Y4MnOS6 in P6_3mc, (10-10)-oriented surface, from the bulk band edges / ML-DFT-r2SCAN / ionization potential: 5.75 eV
a-Zn0.45La0.43Ga0.12O1.275 / ML-r²SCAN+rVV10 (remark: a learned potential made the glass) / Young's modulus of elasticity: 81 GPa
Cl6PtAu5 in Immm / ML-DFT-r2SCAN / plasma frequency: 2.58 eV
Ba2MgAg7 in P-4m2 / ML-DFT-r2SCAN / enthalpy of formation: -0.18 eV/atom
In0.5Al0.5As0.625P0.375/InAlAs (In fraction 0.75) on a (001) InP substrate / ML-HSE06 + SOC (remark: this method failed a lab check) / E_v(first layer) - E_v(second layer): -0.30 eV
BaMn2S3 in Cmcm / ML-DFT-r2SCAN / G: 21.9 GPa
Y3CuS2 in Immm, Y and Cu on each other's sites, charge: 0 / ML-DFT-r2SCAN / antisite pair formation energy (nearby sites): 4.26 eV
amorphous Ho0.6Si0.4O1.7 on AlGaAs2 / ML-r²SCAN with hybrid band edges (remark: a learned potential made the glass; this method failed a lab check; 4f levels left out) / ΔE_c (insulator relative to the semiconductor): 1.76 eV
SrGe2IrPt in P4/mmm / ML-PBEsol + SOC / electron-phonon resistivity at 300 K: 43.3 μΩ cm
Mn6IrPt5 in Cmcm / ML-DFT-r2SCAN / electron-phonon resistivity at 300 K: 17.5 μΩ cm
amorphous Hf0.6Zr0.4O2 in contact with 1L MoS2 / ML-r²SCAN with hybrid band edges (remark: a learned potential made the glass; this method failed a lab check) / ΔE_c (insulator relative to the semiconductor): 2.10 eV
bilayer ZrI2 / ML-r²SCAN+rVV10 (remark: this method failed a lab check) / ideal work of separation: 0.250 J/m2